Surrogate-model predictions

According to ML-r2SCAN+rVV10, P-3m1 hafnium disulfide (0001) grown on P-3m1 MgO2H2(0001) has a work of separation of 0.31 J/m².
According to ML-r2SCAN+rVV10, Fm-3m Pd(111) on P63/mmc PdTe(0001) has a work of separation of 2.47 J/m².